Properties predicted by machine learning (not simulated directly).

According to ML-r2SCAN meta-GGA, La4GaAl3 (Pmm2) has a plasma frequency ωp of 2.19 eV.
At the ML-r2SCAN meta-GGA level, WNi4 on ZnTe(001) shows an areal energy density of the interface of 1.27 J/m^2.
At the ML-r²SCAN+rVV10 level, amorphous Zn46Si32In22 oxide (remark: a learned potential made the glass) shows an elastic modulus (E) of 87 GPa.
According to ML-r²SCAN+rVV10, monolayer HfSe₂ contacted by 1T-TaSe₂ has an unrelaxed separation energy per unit area of 0.26 J/m^2.
At the ML-r²SCAN+rVV10 level, Hg5S (C2/m) shows an estimated band gap of 0.00 eV.
At the ML-r²SCAN with HSE06 band edges level, a vacancy on the titanium sublattice in GaCo₂Ti₂Sb (I4̄2d, No. 122) (remark: further charges may be stable) shows a (0/-1) defect level above the top of the valence band of 0.47 eV.
According to ML-r2SCAN meta-GGA, Co₄Ag (R3̄m, No. 166) has a shear modulus of 75 GPa.
According to ML-r²SCAN+rVV10, amorphous La43Ta43Hf14 oxide (remark: a learned potential made the glass) has a formation energy of -3.49 eV/atom.
At the ML-r2SCAN meta-GGA level, La2Fe2Ir5Pt (Pm) shows a B0 of 181 GPa.
According to ML-r²SCAN+rVV10, cubic Ag₃PO₄ (100) with a cubic Co (100) overlayer (remark: this method failed a lab check) has a work per unit area to separate the interface into two free surfaces of 2.22 J/m^2.
According to ML-HSE06+SOC, the In₀.₁₂₅Al₀.₁₂₅Ga₀.₇₅As₀.₆₂₅P₀.₃₇₅/GaP₀.₁₂₅As₀.₈₇₅ heterojunction, strained to In₀.₃₇₅Al₀.₆₂₅As (001) (remark: this method failed a lab check) has a band offset CBM(GaAs₀.₈₇₅P₀.₁₂₅) − CBM(In₀.₁₂₅Al₀.₁₂₅Ga₀.₇₅As₀.₆₂₅P₀.₃₇₅) of -0.12 eV.
At the ML-r²SCAN+rVV10 level, In₂Ba₃P₄ (C2/c, No. 15) (at 300 kelvin) shows an isotopically pure lattice thermal conductivity of 1.51 W m-1 K-1.
According to ML-r2SCAN meta-GGA, a neutral vacancy on the nitrogen sublattice in CrInN₂ (R3̄m, No. 166) (at the N-rich extreme) has a ΔEf of 1.53 eV.
According to ML-r²SCAN, quasi-harmonic to first order, SrVOs₂ (Fm3̄m, No. 225) has a direction-averaged linear expansion coefficient αL(300 K) computed with the r2SCAN functional of 11.3 10⁻⁶/K.
At the ML-r2SCAN meta-GGA level, Cr₂AlSr₆O₁₂ (C2/m, No. 12) shows a shear modulus of 84 GPa.
According to ML-r²SCAN, quasi-harmonic to first order, Ag₉Ni₇Fe₆Tm₃B₅ (P3̄m1, No. 164) has a direction-averaged linear expansion coefficient αL(300 K) computed with the r2SCAN functional of 13.6 10⁻⁶/K.
According to ML-r2SCAN meta-GGA, the (201) surface of LaCo4N2 (P42/mnm) has a work function of 3.36 eV.
According to ML-r²SCAN+rVV10, K3HfO3(OH) (P21/m) has a hole effective mass mp* of 12.9 m_0.
At the ML-r2SCAN meta-GGA level, Co₅₄La₆Si₂₃Y₁₇ metallic glass (remark: a learned potential made the glass) shows a mass density of 6.45 g/cm³.
According to ML-r2SCAN meta-GGA, a-Si₀.₄Al₀.₃₈La₀.₂₂O₁.₇ (remark: a learned potential made the glass) has a formation energy of -3.20 eV/atom.
According to ML-r²SCAN+rVV10, a-Si₀.₅₄Ge₀.₂₈Ca₀.₁₈O₁.₈₂ (remark: a learned potential made the glass) has a formation energy of -2.67 eV/atom.
At the ML-r2SCAN meta-GGA level, a (013)-oriented Ag₆Cu₃Al₁₀Y₆ surface (Imm2, No. 44) shows an E_ads(O) from r2SCAN of -2.77 eV.
At the ML-HSE06+SOC level, Zn0.25Mg0.75S0.9375Se0.0625/Al0.9375Ga0.0625As on GaAs(001) (remark: this method failed a lab check) shows a band offset CBM(Al₀.₉₃₇₅Ga₀.₀₆₂₅As) − CBM(Zn₀.₂₅Mg₀.₇₅S₀.₉₃₇₅Se₀.₀₆₂₅) of -0.06 eV.
At the ML-r²SCAN with HSE06's shift level, a-Zn₀.₉La₀.₁OxNy (N/(N+O) = 0.05) (remark: a learned potential made the glass; this method failed a lab check) shows an estimated Tauc optical gap of 2.41 eV.